Within ML-HSE06, Cl on the O site in barium carbonate (Pmmn, orthorhombic) (remark: further charges may be stable) is found to have a (0/−) thermodynamic transition level above the valence band edge of 3.83 eV. Within ML-DD-RSH-CAM, N vacancy in Zn2BPN4 (I-4) (remark: further charges may be stable) is found to have a (0/−) thermodynamic transition level above the valence band edge of 3.88 eV. Within ML-DD-RSH-CAM, Rh on Ta's site in Ta6O13(TeO3)2 (P63/m) (remark: further charges may be stable) is found to have a (0/−) thermodynamic transition level above the valence band edge of 1.65 eV. C on the Sb site in Sb6O13(TeO3)2 (P63/m, hexagonal) was studied in ML-r²SCAN+rVV10 with HSE06 band edges (remark: further charges may be stable), where its (0/−) thermodynamic transition level above the valence band edge equals 1.38 eV.